* LaPt₅ contact to Si(111): ML-DFT (r2SCAN) interface energy -0.90 J/m²
* FeGe contact to Ge(110): ML-DFT (r2SCAN) interface energy 1.44 J/m²
* MgGa2 on GaAs(110): ML-DFT (r2SCAN) interface energy 0.57 J/m²
* TaB contact to 4H-SiC(000-1): ML-DFT (r2SCAN) interface energy 3.03 J/m²
* Nb₄N₅ contact to Cd₂SeTe(110): ML-DFT (r2SCAN) interface energy 1.42 J/m²
* NbC contact to Si(111), with interfacial P: ML-DFT (r2SCAN) interface energy 0.69 J/m²
* YPt2 on GaAs(001): ML-DFT (r2SCAN) interface energy 0.34 J/m²
* Ta₃B₄ contact to GaN(0001): ML-DFT (r2SCAN) interface energy 1.20 J/m²
* AuSn contact to F-terminated diamond(110): ML-DFT (r2SCAN) interface energy -4.12 J/m²
* Y₂C contact to GaN(10-10): ML-DFT (r2SCAN) interface energy -1.23 J/m²
* Rh₂P contact to GaP(001): ML-DFT (r2SCAN) interface energy 1.03 J/m²
* Ir₂Si contact to InP(110): ML-DFT (r2SCAN) interface energy 0.81 J/m²
* NbRh contact to AlGaAs₂(001): ML-DFT (r2SCAN) interface energy 0.63 J/m²
* Nb3Ir on β-Ga2O3(-201): ML-DFT (r2SCAN) interface energy -0.53 J/m²
* W contact to InGaAs₂(110): ML-DFT (r2SCAN) interface energy 1.87 J/m²
* MoB contact to Si(110), with interfacial P: ML-DFT (r2SCAN) interface energy 1.25 J/m²